Surrogate-model predictions for materials that may not exist (not calculations).

- CaY<sub>2</sub>Se<sub>2</sub>Te<sub>2</sub> [P2/m, No. 10]: ML-r2SCAN + SOC coefficient α of the linear-in-k spin splitting in the conduction band 0.000 eV Å
- Cs<sub>3</sub>Ag<sub>3</sub>As<sub>2</sub> [R-3m, No. 166]: ML-r2SCAN + SOC coefficient α of the linear-in-k spin splitting in the conduction band 0.000 eV Å